## CoF6Tl2 (No. 197)
ML-DFT-r2SCAN results
average electron effective mass: 6.5 m0

## (MgO)0.84(SiO2)0.16 glass
ML-r2SCAN+rVV10 results
remark: a learned potential made the glass
mass density: 2.92 g/cm³